{"formula": "Sr19Zn7Cu2Ag6Au3", "sg": "I-4m2", "xc": "ML-r²SCAN", "intraband plasma frequency [eV]": 2.2}
{"formula": "Im-3m Ta(110) on I-42d CuBSe2(110)", "xc": "ML-r²SCAN+rVV10 with HSE06 band edges", "remark": "this method failed a lab check", "electron barrier height [eV]": 1.2}
{"formula": "F₂O₅Sn₃Y₂", "sg": "I4/mmm", "xc": "ML-HSE", "predicted band-gap energy [eV]": 1.8}
{"formula": "C₁₁H₈N₄", "sg": "P2₁/m", "xc": "ML-r²SCAN+rVV10", "effective mass of a hole (m*h) [m_e]": 5}
{"formula": "AgBInLiS₄", "sg": "Pc", "xc": "ML-r²SCAN", "electronic dielectric permittivity εel (r2SCAN meta-GGA)": 5.6}
{"formula": "BiLuMgO₆Si", "sg": "P2₁", "xc": "ML-r²SCAN", "ΔEf [eV atom⁻¹]": -2.8}
{"formula": "LaPt₄Sr₂Zn₃", "sg": "Pmmm", "xc": "ML-r²SCAN", "G [GPa]": 28}
{"formula": "P-6m2 NbN(10-10) on I-4 ZnIn2Te4(100)", "xc": "ML-r²SCAN+rVV10 with HSE06 band edges", "remark": "this method failed a lab check", "electron barrier height [eV]": 0.8}